Throughout this document, values are a machine-learned model's estimates of what the named functional would produce, not calculations or measurements. Some random noise has been added.

If you need the work of adhesion (energy per area to part the interface into relaxed surfaces, leaving the impurity where the energy is lower) for the TiN(001)-on-rock salt-type HfC(001) interface carrying Cr at 11.7 atoms per nm² (remark: this method has passed no lab check, and failed one on pairs that react), ML-estimated r2SCAN+rVV10 gives 3.1 J/m².
The interfacial work of separation for Cu(001) on TiSi-ended Mn5Si3-type Ti5Si3(10-11) with 1.1e15 atoms/cm² of B between them (remark: not checked against measurements), according to ML-estimated r2SCAN, is 2.28 J/m².
The entry for the K (bcc)/Si(001) interface with an interstitial vanadium atom (remark: an idealized interface) records the ML-estimated r2SCAN interfacial dopant segregation energy as -0.9 eV.
For an extra Na atom between lattice sites at the junction of Zr2Rh (relaxed from COD 1524522) and Ge(111) (remark: an idealized interface), we find the ML-estimated r2SCAN segregation energy (final minus initial energy as the dopant leaves the semiconductor interior for the best interface site) to be -1.2 eV.
Question: For the first-neighbour pair formed by the C_i defect and an extra W atom between lattice sites in germanium, what is the neutral complex binding energy in ML-estimated HSE06? Answer: 1.9 eV.
According to ML-estimated r2SCAN+rVV10, the work of separation after relaxation for a film of Ag(111) on α-MoB-type WB(112) with a sheet density of 1.0e15 Zr atoms per cm² at the interface (remark: this method has passed no lab check, and failed one on pairs that react) equals 3.1 J/m2.
